Machine-learning estimates.

formula & symmetry & theory & cohesive energy [eV/atom] \\
\hline
Na3TlCr2O8 & P-3m1 & ML-DFT-r2SCAN & 4.42 \\
NiTaPd4 & F-43m & ML-DFT-r2SCAN & 5.04 \\
CoRhTeO$_{6}$ & P$\bar{3}$1c & ML-DFT-r2SCAN & 4.34 \\
La$_{8}$Ge$_{5}$S & I$\bar{4}$ & ML-DFT-r2SCAN & 4.96 \\
C14H40N6O16 & P-1 & ML-r2SCAN+rVV10 & 4.27 \\
CuPtSi & P$\bar{1}$ & ML-DFT-r2SCAN & 5.15 \\
PdTiNi2In & Amm2 & ML-DFT-r2SCAN & 4.48 \\
Ba$_{24}$Eu$_{11}$InO$_{36}$ & Pm & ML-DFT-r2SCAN & 5.31 \\
TlCoMnS$_{3}$ & I4/mmm & ML-DFT-r2SCAN & 3.77 \\
Si$_{2}$SbAs$_{3}$ & Pbam & ML-r2SCAN+rVV10 & 3.64 \\
Ti$_{2}$TaZn$_{2}$ & I4/mmm & ML-DFT-r2SCAN & 4.15 \\
Ta$_{3}$Nb$_{3}$V$_{2}$C$_{16}$ & P3m1 & ML-DFT-r2SCAN & 7.36 \\
Tl$_{3}$ScO$_{3}$ & C2/m & ML-DFT-r2SCAN & 4.42 \\
CaPt & R$\bar{3}$m & ML-r2SCAN+rVV10 & 4.99 \\
NiGaCr$_{4}$S$_{8}$ & F$\bar{4}$3m & ML-DFT-r2SCAN & 4.21 \\
KNaHgSnSe$_{4}$ & P2/c & ML-r2SCAN+rVV10 & 2.94 \\